# Predictions of a model fitted to DFT for materials that may not exist (not simulated directly)

LiMgN (No. 129), (001) surface plane by ML-r2SCAN meta-GGA -> ionization potential 2.84 eV
CuAsSe2 (No. 62), (211) surface plane by ML-r²SCAN+rVV10 -> ionization potential 4.93 eV
Zn3TeSe2 (No. 36), (110) surface plane by ML-r²SCAN+rVV10 -> ionization potential 5.87 eV
LuAl3Se6 (No. 163), (0001) surface plane by ML-r²SCAN+rVV10 -> ionization potential 6.39 eV
Rb4RuBi2 (No. 20), (010) surface plane by ML-r²SCAN+rVV10 -> ionization potential 2.01 eV
Zn12Al14O33 (No. 82), (100) surface plane by ML-r²SCAN+rVV10 -> ionization potential 6.31 eV
Cd8Ga8P8OS7 (No. 1), (-123) surface plane by ML-r²SCAN+U+rVV10 -> ionization potential 5.85 eV
Ni2PtO4 (No. 65), (010) surface plane by ML-r²SCAN+U -> ionization potential 5.96 eV
Ag2S (No. 96), (102) surface plane by ML-r2SCAN meta-GGA -> ionization potential 5.50 eV
Ho2O2Te (No. 139), (112) surface plane by ML-r²SCAN+D4 (remark: 4f levels left out) -> ionization potential 4.05 eV
CdCN2 (No. 26), (010) surface plane by ML-r2SCAN meta-GGA -> ionization potential 5.35 eV
Zn2SiS4 (No. 5), (201) surface plane by ML-r2SCAN meta-GGA -> ionization potential 6.46 eV
K2CaS2 (No. 164), (01-11) surface plane by ML-r2SCAN meta-GGA -> ionization potential 3.78 eV
Sc3AsS4N2 (No. 36), (110) surface plane by ML-r2SCAN meta-GGA -> ionization potential 6.10 eV
MgAl2SiC3 (No. 61), (011) surface plane by ML-r2SCAN meta-GGA -> ionization potential 3.92 eV
Cu2MnGeTe2S2 (No. 5), (100) surface plane by ML-r2SCAN meta-GGA -> ionization potential 4.88 eV